Surrogate-model predictions

When Fe(110) on LiF(001) is calculated with ML-predicted r2SCAN+rVV10 (remark: this method failed a lab check: a work of adhesion's change between two substrates), the work of separation is 0.41 J/m². We ran ML-predicted r2SCAN+rVV10 on Pm-3m NdCd(111) on top of P63mc BeO(0001)B (remark: this method failed a lab check: work of separation) and found that its work of separation is 2.22 J/m². When I4/mmm TiAl3(101) on top of Cmc21 Mg2PN3(100) is calculated with ML-predicted r2SCAN+rVV10 (remark: this method failed a lab check: work of separation), the work of separation is 1.66 J/m². We ran ML-predicted r2SCAN+rVV10 on Im-3m Ta(111) on top of R-3m RbLaO2(10-14) (remark: this method failed a lab check: work of separation) and found that its work of separation is 1.64 J/m². We ran ML-predicted r2SCAN+rVV10 on Fm-3m InTe(111) on top of Pm-3m TiIr3(110) and found that its work of separation is 2.68 J/m². We ran ML-predicted r2SCAN+rVV10 on Fm-3m Co2FeSi(110) on top of P63/mmc WS2(0001) (remark: this method failed a lab check: work of separation) and found that its work of separation is 0.87 J/m². We ran ML-predicted r2SCAN+rVV10 on P6/mmm LaZn5(0001) on top of Pm-3m TiIr3(100) and found that its work of separation is 4.55 J/m². We ran ML-predicted r2SCAN+rVV10 on P4/mmm FePd(101) on top of R-3m Pt2Te3(0001) and found that its work of separation is 1.47 J/m². When P41212 TeO2(101) on top of Fm-3m Li3Sb(100) is calculated with ML-predicted r2SCAN+rVV10, the work of separation is 1.9 J/m². We ran ML-predicted r2SCAN+rVV10 on R-3c InF3(10-14) on top of P2/c MgWO4(110) and found that its work of separation is 1.98 J/m². When I4/mcm Mo5Ge3(101) on top of P21/m Pt6Si5(001) is calculated with ML-predicted r2SCAN+rVV10, the work of separation is 3.32 J/m². When I4/mcm Ta2Si(101) on top of P-6m2 MoC(10-10) is calculated with ML-predicted r2SCAN+rVV10, the work of separation is 4.69 J/m². We ran ML-predicted r2SCAN+rVV10 on F-43m CuCl(100) on top of Fm-3m BaF2(111) and found that its work of separation is 0.4 J/m². We ran ML-predicted r2SCAN+rVV10 on Al3Sc(111) on TiC(001) (remark: this method has passed no lab check, and failed one on pairs that react) and found that its work of separation is 2.26 J/m². When I4/mmm Pr2O2Te(101) on top of Fd-3m Ge(100) is calculated with ML-predicted r2SCAN+rVV10, the work of separation is 0.64 J/m². We ran ML-predicted r2SCAN+rVV10 on Pm-3m YPd3(111) on top of Pm-3m NiAl(110) and found that its work of separation is 3.16 J/m². We ran ML-predicted r2SCAN+rVV10 on Pa-3 PdAs2(111) on top of R-3 ZnGeO3(0001) (remark: this method failed a lab check: work of separation) and found that its work of separation is 0.99 J/m². We ran ML-predicted r2SCAN+rVV10 on Li(110) on ZnO(11−20) (wurtzite structure) (remark: this method failed a lab check: a work of adhesion's change between two substrates) and found that its work of separation is 1.85 J/m². We ran ML-predicted r2SCAN+rVV10 on Pa-3 PdAs2(100) on top of Fd-3m NdMg2(110) and found that its work of separation is 2.53 J/m². We ran ML-predicted r2SCAN+rVV10 on I-42m V3S(110) on top of Pm-3m Sc3InN(100) and found that its work of separation is 3.39 J/m². We ran ML-predicted r2SCAN+rVV10 on Au(001) on polar orthorhombic hafnia-type ZrO2(100) (remark: this method failed a lab check: a work of adhesion's change between two substrates) and found that its work of separation is 0.7 J/m². When Fd-3m Bi2Ir2O7(110) on top of Pm-3m YPt3(110) is calculated with ML-predicted r2SCAN+rVV10, the work of separation is 3.02 J/m². We ran ML-predicted r2SCAN+rVV10 on P-43m Cu3TaS4(100) on top of P63mc MgTe(11-20) and found that its work of separation is 0.58 J/m². When Pm-3m FeCo(110) on top of P6222 NbGe2(10-10) is calculated with ML-predicted r2SCAN+rVV10, the work of separation is 3.43 J/m².